Machine-learning estimates, not calculations

alpha-quartz SiO2 (P3221), first-neighbour pair formed by the Ge-on-Si substitution and I on the O sublattice by ML-HSE06 -> binding energy (positive if they attract) (Ge_Si(-1) + I_O(0) → Ge_Si–I_O(-1)) 1.77 eV
m-HfO2, single Na atom replacing Hf next to the Ta_Hf substitutional defect by ML-estimated HSE06 -> binding energy (positive if they attract) (Na_Hf(-1) + Ta_Hf(+1) → Na_Hf–Ta_Hf(0)) 0.4 eV
CuAu-I ordered InGaAs2, F atom at an interstitial site next to interstitial Na, an ordered alloy by ML-HSE06 -> stabilization energy of the pair in F_i(-1) + Na_i(+1) → F_i–Na_i(0) 0.52 eV
silicon, single N atom replacing Si and Pd at a site normally held by Si on neighbouring sites by ML-HSE06 -> neutral-state association energy 1.55 eV
wurtzite ZnO (P63mc), complex of interstitial Cr and interstitial Cu by ML-HSE06 -> binding energy (positive if they attract) (between neutral defects) 0.44 eV
sinoite (Si2N2O), substitutional As on the Si sublattice paired with a H_i interstitial by ML-estimated HSE06 -> complex binding energy with E_F at the valence band's top -0.82 eV
beta-Ga2O3 (C2/m), substitutional selenium on the oxygen sublattice paired with a sodium interstitial by ML-HSE06 -> reaction energy gain for Se_O(+4) + Na_i(+1) → Se_O–Na_i(+5) -1 eV
β-Si3N4, nearest-neighbor pair of a tin atom occupying a silicon site and substitutional aluminum on the silicon sublattice by ML-predicted HSE06 -> binding energy, neutral complex from neutral partners 0 eV
α-Ge, one F atom in an interstitial position directly beside Au substituting for Ge by ML-HSE06 -> binding energy (Fermi level at mid-gap) 0.29 eV
wurtzite AlN (P63mc), nearest-neighbour configuration of one Sb atom in place of a host Al atom and Si at a site normally held by Al by ML-HSE06 -> binding energy (positive if they attract) (Sb_Al(0) + Si_Al(+1) → Sb_Al–Si_Al(+1)) 0.32 eV
2H-WS2 (P63/mmc), extra, interstitial N atom beside a Ti_W substitution by ML-estimated HSE06 -> binding energy (positive if they attract) (Ti_W(-1) + N_i(+1) → Ti_W–N_i(0)) 1.2 eV
Cu2O (Pn-3m), one Ca atom in place of a host Cu atom in the first coordination shell of the I_O substitutional defect by estimated HSE06 -> pair binding energy for a Fermi level at the valence band's top -0.17 eV